- β-Al0.5In0.5GaO3–β-Ga2O3 heterointerface, (001) orientation, at the in-plane lattice constant of β-Al0.25Ga1.75O3: an ML model of a dielectric-dependent hybrid+SOC (remark: this method failed a lab check) hole barrier from β-Al0.5In0.5GaO3 into β-Ga2O3 0.25 eV